amorphous Al-Sr-O (cation ratio Al:Sr = 96:4) was studied in ML-r2SCAN with HSE06's shift (remark: a learned potential made the glass; this method failed a lab check), where its predicted band gap energy by the Tauc method equals 5.50 eV.
Within ML-r2SCAN with HSE06's shift, amorphous aluminum silicon lanthanum oxide (Al$_{0.56}$Si$_{0.34}$La$_{0.1}$O$_{1.67}$) (remark: a learned potential made the glass; this method failed a lab check) is found to have a predicted band gap energy by the Tauc method of 6.56 eV.
amorphous Ge19Sb3Se78 was studied in ML-r2SCAN with HSE06's shift (remark: a learned potential made the glass; this method failed a lab check), where its predicted band gap energy by the Tauc method equals 1.68 eV.
amorphous aluminum lead germanium zirconium oxide (Al$_{0.5}$Pb$_{0.21}$Ge$_{0.18}$Zr$_{0.11}$O$_{1.54}$) was studied in ML-r2SCAN with HSE06's shift (remark: a learned potential made the glass; this method failed a lab check), where its predicted band gap energy by the Tauc method equals 4.34 eV.
amorphous aluminum hafnium zirconium oxide (Al$_{0.51}$Hf$_{0.43}$Zr$_{0.06}$O$_{1.745}$) was studied in ML-r2SCAN with HSE06's shift (remark: a learned potential made the glass; this method failed a lab check), where its predicted band gap energy by the Tauc method equals 5.64 eV.
Within ML-r2SCAN with HSE06's shift, amorphous titanium silicon barium tellurium oxide (Ti$_{0.65}$Si$_{0.16}$Ba$_{0.14}$Te$_{0.05}$O$_{1.86}$) (remark: a learned potential made the glass; this method failed a lab check) is found to have a predicted band gap energy by the Tauc method of 4.11 eV.
amorphous Nb62Ga38 oxide was studied in ML-r2SCAN with HSE06's shift (remark: a learned potential made the glass; this method failed a lab check), where its predicted band gap energy by the Tauc method equals 4.35 eV.
Within ML-r2SCAN with HSE06's shift, amorphous B46Ni23Mg19Sc12 oxide (remark: a learned potential made the glass; this method failed a lab check) is found to have a predicted band gap energy by the Tauc method of 5.21 eV.
Within ML-r2SCAN with HSE06's shift, amorphous Zr-Bi-O (cation ratio Zr:Bi = 94:6) (remark: a learned potential made the glass; this method failed a lab check) is found to have a predicted band gap energy by the Tauc method of 4.72 eV.
amorphous Sn41As7Te33Se19 was studied in ML-r2SCAN with HSE06's shift (remark: a learned potential made the glass; this method failed a lab check), where its predicted band gap energy by the Tauc method equals 0.51 eV.
Within ML-r2SCAN with HSE06's shift, amorphous titanium zirconium lanthanum oxide (Ti$_{0.5}$Zr$_{0.38}$La$_{0.12}$O$_{1.94}$) (remark: a learned potential made the glass; this method failed a lab check) is found to have a predicted band gap energy by the Tauc method of 4.29 eV.
amorphous S-Te (45 at.% Te, balance S) was studied in ML-r2SCAN with HSE06's shift (remark: a learned potential made the glass; this method failed a lab check), where its predicted band gap energy by the Tauc method equals 0.88 eV.
Within ML-r2SCAN with HSE06's shift, amorphous As33Ge27S40 (remark: a learned potential made the glass; this method failed a lab check) is found to have a predicted band gap energy by the Tauc method of 1.32 eV.
Within ML-r2SCAN with HSE06's shift, amorphous Zr-K-O (cation ratio Zr:K = 83:17) (remark: a learned potential made the glass; this method failed a lab check) is found to have a predicted band gap energy by the Tauc method of 5.16 eV.
Within ML-r2SCAN with HSE06's shift, amorphous Sn$_{30.7}$La$_{9.2}$O$_{30.1}$N$_{30.1}$ (remark: a learned potential made the glass; this method failed a lab check) is found to have a predicted band gap energy by the Tauc method of 2.09 eV.
amorphous Ga-Si-Ge (39 at.% Si and 17 at.% Ge, balance Ga) was studied in ML-r2SCAN with HSE06's shift (remark: a learned potential made the glass; this method failed a lab check), where its predicted band gap energy by the Tauc method equals 1.00 eV.